ML estimates for real and hypothetical materials (not simulated directly)

When a sulfur self-interstitial (S$_{i}$) in BaGeS$_3$ in Pnma is calculated with ML-HSE (remark: further charges may be stable), the (0/+) thermodynamic transition level above the valence band edge is 0.7 eV.